Predictions of a model fitted to DFT for known or invented materials

crystal  space group  system  theory  remark  result
Mg₂P₂Se₆  R-3  As_Se  ML-r2SCAN+rVV10 with HSE06 band edges  further charges may be stable  (0/-) charge transition level above the VBM 1.22 eV
GaSb(110) covered by Pd₃Sn  -  -  ML-r2SCAN with HSE06 band edges  this method failed a lab check  n-type Schottky barrier 0.37 eV